Surrogate-model predictions

Q: What does surrogate r²SCAN+rVV10 give for orthorhombic CoGe2(201)/tetragonal Hf2Ge(211)?
A: The interfacial work of separation is 3 J/m^2.

Q: What does surrogate r²SCAN+rVV10 give for tetragonal Zr2Si(101)/cubic HfRu(100)?
A: The interfacial work of separation is 4.9 J/m^2.

Q: What does surrogate r²SCAN+rVV10 give for P-3m1 PtSe2(0001) on Fm-3m NbC(100)?
A: The interfacial work of separation is 0.9 J/m^2.

Task: estimate the surrogate r²SCAN+rVV10 result for MoB(112) covered by Cd(0001) (remark: this method has passed no lab check, and failed one on pairs that react).
Answer: interfacial work of separation 1.9 J/m^2

Q: What does surrogate r²SCAN+rVV10 give for cubic HfRu(111)/orthorhombic Nb2B3(111)?
A: The interfacial work of separation is 4.2 J/m^2.

Q: What does surrogate r²SCAN+rVV10 give for hexagonal K3Sb(10-11)/trigonal CaMg2N2(0001)?
A: The interfacial work of separation is 0.4 J/m^2.

Task: estimate the surrogate r²SCAN+rVV10 result for tetragonal Ir3Si(001)/rhombohedral Bi2GeTe4(0001) (remark: this method failed a lab check: work of separation).
Answer: interfacial work of separation 1.7 J/m^2

Q: What does surrogate r²SCAN+rVV10 give for tetragonal InGaAs2(001) [zincblende (100)]/cubic PtP2(100)?
A: The interfacial work of separation is 1.4 J/m^2.